{"formula": "InAlP2(001)/ScCu interface", "xc": "ML-r2SCAN with HSE06 band edges", "remark": "this method failed a lab check", "Schottky barrier to the conduction band [eV]": 0.80}
{"formula": "SiGe(110)/Mg2La interface", "xc": "ML-r2SCAN with HSE06 band edges", "remark": "this method failed a lab check", "Schottky barrier to the conduction band [eV]": 0.63}
{"formula": "ErGa3 on Ge(111)", "xc": "ML-r2SCAN with HSE06 band edges", "remark": "this method failed a lab check; 4f levels left out", "Schottky barrier to the conduction band [eV]": 0.42}
{"formula": "ZrH on Ge(110)", "xc": "ML-r2SCAN with HSE06 band edges", "remark": "this method failed a lab check", "Schottky barrier to the conduction band [eV]": 0.55}
{"formula": "ZnO(0001)/ZrVSi interface", "xc": "ML-r2SCAN with HSE06 band edges", "remark": "this method failed a lab check", "Schottky barrier to the conduction band [eV]": -0.79}
{"formula": "Pt2Ge on SiGe(001)", "xc": "ML-r2SCAN with HSE06 band edges", "remark": "this method failed a lab check", "Schottky barrier to the conduction band [eV]": 0.83}
{"formula": "Ru2Si on ZnSe(001)", "xc": "ML-r2SCAN with HSE06 band edges", "remark": "this method failed a lab check", "Schottky barrier to the conduction band [eV]": 1.34}
{"formula": "c-BN(001)/Ti5Ge3 interface", "xc": "ML-r2SCAN with HSE06 band edges", "remark": "this method failed a lab check", "Schottky barrier to the conduction band [eV]": 3.20}
{"formula": "NbCrN on diamond(110)", "xc": "ML-r2SCAN with HSE06 band edges", "remark": "this method failed a lab check", "Schottky barrier to the conduction band [eV]": 4.28}
{"formula": "In2AsP(001)/TiZn3 interface", "xc": "ML-r2SCAN with HSE06 band edges", "remark": "this method failed a lab check", "Schottky barrier to the conduction band [eV]": -0.10}
{"formula": "ZnO(10-10)/Ag3Sn interface", "xc": "ML-r2SCAN with HSE06 band edges", "remark": "this method failed a lab check", "Schottky barrier to the conduction band [eV]": 0.05}
{"formula": "CdTe(001)/RuSb interface", "xc": "ML-r2SCAN with HSE06 band edges", "remark": "this method failed a lab check", "Schottky barrier to the conduction band [eV]": 0.53}